Neural-network predictions for possibly hypothetical materials:

With ML-r2SCAN, we obtain for Ba6MgZn3 (space group P21/m) a maximum ρλ over the transport axes of 64 ×10⁻¹⁶ Ω m². Calculations on Eu2Cu2Pt (space group Immm) with ML-r2SCAN yield a maximum ρλ over the transport axes of 26.7 ×10⁻¹⁶ Ω m². With ML-r2SCAN, we obtain for the yttrium titanium germanide YTi2Ge2 (space group I4/mmm) a maximum ρλ over the transport axes of 37.0 ×10⁻¹⁶ Ω m². With ML-r2SCAN, we obtain for Al2 Au8 In1 Pt6 Rh21 (space group P4mm) a maximum ρλ over the transport axes of 20.9 ×10⁻¹⁶ Ω m². Calculations on the titanium aluminum germanide Ti2Al5Ge (space group R32) with ML-r2SCAN yield a maximum ρλ over the transport axes of 21.0 ×10⁻¹⁶ Ω m². With ML-r2SCAN, we obtain for Mn3IrGa3Sn2 (space group P-62m) a maximum ρλ over the transport axes of 25.3 ×10⁻¹⁶ Ω m². Calculations on the magnesium palladium tantalum oxide MgPdTaO6 (space group P4_2nm) with ML-r2SCAN yield a maximum ρλ over the transport axes of 78 ×10⁻¹⁶ Ω m². Calculations on Rh1 Se4 (space group Cmce) with ML-r²SCAN+rVV10 yield a maximum ρλ over the transport axes of 62 ×10⁻¹⁶ Ω m².